monoclinic As2 S1 Sc4 Se1 (space group P2/m) by ML-r2SCAN meta-GGA => incompressibility 93 GPa